These notes report only estimates from a machine-learned model of what the named methods would give, not calculations or measurements. Some random noise has been added.

Next is Cu(111) in contact with β-gallia-type Ga2O3(100) across an interface containing 9.5 atoms/nm² of B (remark: this method failed a lab check: a work of adhesion's change between two substrates), where ML-estimated r2SCAN+rVV10 puts the work of separation (relaxed, with the impurity staying on whichever surface gives the lower energy) at 1.1 J/m².
Result for Bi(0001) on WO3(001) (monoclinic tungsten trioxide structure) with 1.17 ML of O trapped beneath the film (remark: this method failed a lab check: a work of adhesion's change between two substrates), ML-estimated r2SCAN+rVV10 level, work of separation: 0.50 J/m2.
Here the work of separation (relaxed separated slabs minus the joined interface, per unit area, with the impurity on its preferred side) for rock salt-type MgO(001) covered first with an amount of N equivalent to 1/3 ML and then with Cu3Au(111) (remark: not checked against measurements) is given by ML-estimated r2SCAN as 0.2 J/m².
The impurity-modified work of separation for Pd(111) in contact with tungsten carbide-type MoC(10-10) across an interface containing 7.3e14 H atoms per square centimetre (remark: not checked against measurements), according to ML-estimated r2SCAN, is 2.1 J/m².
Applied to the In(101)/La-ended La2SiO5(010) (X1 oxyorthosilicate structure) interface after the addition of 1.0e15 C atoms per square centimetre (remark: not checked against measurements), ML-estimated r2SCAN gives the relaxed film-substrate work of separation as 0.4 J/m2.
